compound, symmetry, case, functional, remark, result
a-W64Nb8Si28 (at.%), -, -, ML-r2SCAN, a learned potential made the glass, density 14.44 g/cm³
orthorhombic Cd1 Cs1 Gd1 S3, "Cmcm, #63", -, ML-r2SCAN+rVV10, -, hole mass 1.35 m_e
hexagonal Al5 F14 Li1 O2 Tl2, "P63/mmc, #194", -, ML-r2SCAN, -, predicted band gap 5.53 eV
cubic N4 Sc3 V1, "Pm-3m, #221", "nitrogen vacancy (v_N) diffusion, path: the easiest", ML-r2SCAN on a learned potential's paths, -, migration barrier 3.19 eV
orthorhombic P1 Ta1 Te1, "Immm, #71", (011) facet, ML-r2SCAN, -, work function 5.02 eV
tetragonal Ag1 Pd1 Sn1 Zr3, "I41/amd, #141", -, ML-r2SCAN, -, plasma frequency 3.05 eV
orthorhombic N10 Ti8 Zr3, "Cmmm, #65", -, ML-r2SCAN, -, predicted band gap 0.00 eV
YGG (Y3Ga5O12), -, zinc-for-gallium substitution (Zn_Ga), "an ML model of the study of a defect (r2SCAN, against HSE06's band edges)", further charges may be stable, "defect's formation energy in mid-gap, under the growth that favours it 0.42 eV"
rhombohedral Zr3O(0001)/AlGaSb2(100) [P-4m2] [zincblende (110)], -, -, ML-r2SCAN+rVV10 with HSE06 band edges, this method failed a lab check, electron barrier 0.45 eV
hexagonal As1 Au2 Ba2 P1, "P-6m2, #187", (10-11) facet, ML-r2SCAN, -, surface energy 0.68 J/m²
"melt-quenched amorphous Ta2O5–ZrO2 (83.5 mol% Ta2O5, 16.5 mol% ZrO2)", -, -, ML-r2SCAN, a learned potential made the glass, static dielectric constant 19.6
TbHfN2, R-3m, (01-12) surface, ML-r2SCAN, -, work function 2.32 eV